Approximate values from a learned model for possibly hypothetical materials (not first-principles results):

Within ML-hybrid DFT (HSE06), orthorhombic ThBaSb2O8 [C222] (remark: without LO-TO splitting) is found to have an ω_max(Γ) of 779 1/cm.
HgPdF6 [R-3] was studied in ML-r2SCAN+U (remark: without LO-TO splitting), where its ω_max(Γ) equals 586 1/cm.
triclinic MnNpSrO5 [P-1] was studied in ML-DFT (r2SCAN) (remark: without LO-TO splitting), where its ω_max(Γ) equals 697 1/cm.
triclinic GaZr3Mg3La2N9 [P-1] was studied in ML-DFT (r2SCAN) (remark: without LO-TO splitting), where its ω_max(Γ) equals 715 1/cm.